Surrogate-model predictions for known or invented materials

Formula; Space group; Case; Theory; Result
FrK2Ga9; I-4m2; temperature: 300; ML-r2SCAN; Tr(κL)/3 of the isotopically pure material at 300 K (BTE, r2SCAN functional) 1.05 W/m-K
Cu2HfO4; I-42m; T = 300 K; ML-r2SCAN; lattice thermal conductivity without isotope scattering 7.7 W/m-K
BaHfGe2S7; C2; T = 300 K; ML-r2SCAN; lattice thermal conductivity without isotope scattering 1.12 W/m-K
SmPaNi2O8; Amm2; T = 300 K; ML-r2SCAN; lattice thermal conductivity without isotope scattering 8.2 W/m-K
Pu4Mn2V4GeO20; C2/c; at 300 K; ML-r2SCAN+U; lattice thermal conductivity without isotope scattering 2.90 W/m-K
CaTe; P63/m; at 300 K; ML-r2SCAN+rVV10; lattice thermal conductivity without isotope scattering 1.47 W/m-K
Sm3Nb2VO12; P-31m; T = 300 K; ML-r2SCAN; lattice thermal conductivity without isotope scattering 2.17 W/m-K
KLa2YScAlO8; P-1; T = 300 K; ML-r2SCAN; lattice thermal conductivity without isotope scattering 2.96 W/m-K
HfSn2O4; P42/mbc; temperature: 300; ML-r2SCAN+rVV10; Tr(κL)/3 of the isotopically pure material at 300 K (BTE, r2SCAN functional) 4.8 W/m-K
BaSrCu7O6; Pnna; T = 300 K; ML-r2SCAN+U; lattice thermal conductivity without isotope scattering 1.62 W/m-K
strontium orthosilicate; P21/c; T = 300 K; ML-r2SCAN; lattice thermal conductivity without isotope scattering 1.92 W/m-K
Zn2MnSiS4; C2/c; at 300 K; ML-r2SCAN; lattice thermal conductivity without isotope scattering 5.6 W/m-K
Sr2BeSi2Se7; P-421m; -; ML-r2SCAN; Tr(κL)/3 of the isotopically pure material at 300 K (BTE, r2SCAN functional) 1.34 W/m-K
LuIn7Se20; Cm; temperature: 300; ML-r2SCAN+rVV10; Tr(κL)/3 of the isotopically pure material at 300 K (BTE, r2SCAN functional) 0.93 W/m-K
Mg4Al2Ni3GeO12; P2/c; T = 300 K; ML-r2SCAN+U; lattice thermal conductivity without isotope scattering 19.3 W/m-K
Ra2Mn2OS2F2; I4/mmm; T = 300 K; ML-r2SCAN; lattice thermal conductivity without isotope scattering 2.27 W/m-K
Sr3LaRhO6; R-3c; T = 300 K; ML-r2SCAN; lattice thermal conductivity without isotope scattering 3.9 W/m-K
LiGaTePo; Pna21; temperature: 300; ML-r2SCAN+rVV10; Tr(κL)/3 of the isotopically pure material at 300 K (BTE, r2SCAN functional) 3.4 W/m-K
LaNd3Sb4S12; P-1; T = 300 K; ML-r2SCAN; lattice thermal conductivity without isotope scattering 0.97 W/m-K
ScPSe3; P21/c; temperature: 300; ML-r2SCAN; Tr(κL)/3 of the isotopically pure material at 300 K (BTE, r2SCAN functional) 1.23 W/m-K
InBr2Cl; C2; T = 300 K; ML-r2SCAN+rVV10; lattice thermal conductivity without isotope scattering 1.59 W/m-K
Al2Ag3B3PBr15; Cm; temperature: 300; ML-r2SCAN; Tr(κL)/3 of the isotopically pure material at 300 K (BTE, r2SCAN functional) 0.251 W/m-K
silver metaborate; I-42d; -; ML-r2SCAN; Tr(κL)/3 of the isotopically pure material at 300 K (BTE, r2SCAN functional) 8.6 W/m-K
LiZr2RhIrScSn2; R3m; -; ML-r2SCAN+rVV10; Tr(κL)/3 of the isotopically pure material at 300 K (BTE, r2SCAN functional) 5.1 W/m-K
Cs2LiCrF6; R-3m; T = 300 K; ML-r2SCAN+U; lattice thermal conductivity without isotope scattering 1.22 W/m-K
sodium trifluoroberyllate; Pnma; T = 300 K; ML-r2SCAN; lattice thermal conductivity without isotope scattering 1.93 W/m-K
Sr8CuP5; I-4; temperature: 300; ML-r2SCAN+rVV10; Tr(κL)/3 of the isotopically pure material at 300 K (BTE, r2SCAN functional) 1.60 W/m-K
Be4HfN4; R-3; -; ML-r2SCAN; Tr(κL)/3 of the isotopically pure material at 300 K (BTE, r2SCAN functional) 10.7 W/m-K
ZnAl2GeSb4; I-4; temperature: 300; ML-r2SCAN+rVV10; Tr(κL)/3 of the isotopically pure material at 300 K (BTE, r2SCAN functional) 28.7 W/m-K
Ba2AgP; R-3m; T = 300 K; ML-r2SCAN+rVV10; lattice thermal conductivity without isotope scattering 1.24 W/m-K
Cd5OSe4; I-4; temperature: 300; ML-r2SCAN; Tr(κL)/3 of the isotopically pure material at 300 K (BTE, r2SCAN functional) 2.92 W/m-K
C8H5NO4; P1; temperature: 300; ML-r2SCAN; Tr(κL)/3 of the isotopically pure material at 300 K (BTE, r2SCAN functional) 1.70 W/m-K